ML estimates for materials that may not exist (not simulated directly).

When the single-layer MoS2–amorphous Al2Ge2O5 interface is calculated with ML-r2SCAN with hybrid band edges (remark: a learned potential made the glass; this method failed a lab check), the electron barrier is 1.38 eV.